Surrogate-model predictions

{"compound": "Im3̄m Ta(111) covered by Fm3̄m YP(100)", "method": "ML-r²SCAN+rVV10", "work of separation [J/m²]": 2.55}
{"compound": "P2₁/m In₆S₇(101) covered by Fm3̄m AgBr(111)", "method": "ML-r²SCAN+rVV10", "work of separation [J/m²]": 0.64}
{"compound": "I4/mmm MoSi2(001) on P21/c Ag2SiS3(001)", "method": "ML-r²SCAN+rVV10", "remark": "this method failed a lab check: work of separation", "work of separation [J/m²]": 1.15}
{"compound": "Cmcm TiSi2(010) on P-3m1 CaO2H2(0001)", "method": "ML-r²SCAN+rVV10", "remark": "this method failed a lab check: work of separation", "work of separation [J/m²]": 0.65}